Q: What does ML-r2SCAN give for the (001) surface of Mg5Te2Ni (space group Immm)?
A: The adsorption energy of CO by r2SCAN is -0.74 eV.

Task: estimate the ML-BEEF-vdW, on RPBE's structures result for a NaCoTaO4(231) slab (space group P1).
Answer: adsorption energy of CO by BEEF-vdW -0.61 eV

Q: What does ML-RPBE give for a Sm3Mg2Ge6Ir3(11-20) slab (space group P3m1)?
A: The adsorption energy of H by RPBE is -0.49 eV.

Q: What does an ML model of the study of adsorption in HSE06+D4 (starting from r2SCAN's structures) give for the (121) surface of Cu2BeO3 (space group Pmmn)?
A: The adsorption energy of H by HSE06+D4 is -1.45 eV.

Q: What does an ML model of the study of adsorption in HSE06 (starting from r2SCAN+rVV10's structures) give for a Mg2BiN(0001) slab (space group R-3m)?
A: The adsorption energy of H by HSE06 is -0.43 eV.

Q: What does an ML model of the study of adsorption in HSE06+D4 (starting from r2SCAN's structures) give for a Sr2Se3O8(001) slab (space group C2/c)?
A: The adsorption energy of CH3 by HSE06+D4 is 1.47 eV.

Task: estimate the ML model of the study of adsorption in HSE06+D4 (starting from r2SCAN's structures) result for a Ba2In11Ga3Fe9Ni9(221) slab (space group Cmmm).
Answer: adsorption energy of F by HSE06+D4 -1.57 eV

Task: estimate the ML-RPBE result for a CaAl15Cr2Pt2(111) slab (space group Fm-3m).
Answer: adsorption energy of CO by RPBE -1.11 eV

Task: estimate the ML-r2SCAN result for the (10-1) surface of Ba2CuGaS4 (space group P21/m).
Answer: adsorption energy of C by r2SCAN 4.66 eV

Task: estimate the ML-RPBE result for a Li2MgSiSe4(130) slab (space group Pmmn).
Answer: adsorption energy of OH by RPBE 0.58 eV

Task: estimate the ML-RPBE result for a CuPd7Se8(10-2) slab (space group Pm).
Answer: adsorption energy of N by RPBE 1.86 eV

Q: What does ML-RPBE give for a Rh2Al2Si(01-12) slab (space group P-3m1)?
A: The adsorption energy of CO by RPBE is -1.02 eV.

Q: What does ML-RPBE give for a MnPtSb6(001) slab (space group C2/m)?
A: The adsorption energy of CO by RPBE is -0.55 eV.

Task: estimate the ML-RPBE result for a KBi2Th6Al14Te2(0001) slab (space group R-3m).
Answer: adsorption energy of O by RPBE -0.31 eV

Q: What does ML-RPBE give for a MgPt14Al4SbC4(001) slab (space group P21/m)?
A: The adsorption energy of H by RPBE is -0.35 eV.

Q: What does ML-RPBE give for a LaTi3N4(100) slab (space group I4/mmm)?
A: The adsorption energy of NH by RPBE is -0.28 eV.